Estimated by a model fitted to DFT

We ran surrogate HSE06 on the Se_As-Na_i complex in zinc-blende GaAs (remark: shallow levels aren't counted) and found that its +2/0 transition level relative to the CBM (downward) is 0.17 eV.